# ML estimates for possibly hypothetical materials (not first-principles results)

[ML-r2SCAN+rVV10 with HSE06 band edges] Nb(100) (Im-3m) contact on Sc2O2S(0001) (P63/mmc) (remark: this method failed a lab check): n-type Schottky barrier = 0.7 eV
[ML-r2SCAN+rVV10 with HSE06 band edges] CaAg(010) (Cmcm) contact on Ag2BaGeS4(110) (I-42m) (remark: this method failed a lab check): n-type Schottky barrier = 0.2 eV
[ML-r2SCAN+rVV10 with HSE06 band edges] Fm-3m Cu(100) on I-42m Cu2CdGeTe4(001) (remark: this method failed a lab check): n-type Schottky barrier = 0.2 eV
[ML-r2SCAN+rVV10 with HSE06 band edges] PtGe2(010) (Pnnm) contact on HfO2(001) (P42/nmc) (remark: this method failed a lab check): n-type Schottky barrier = 1.6 eV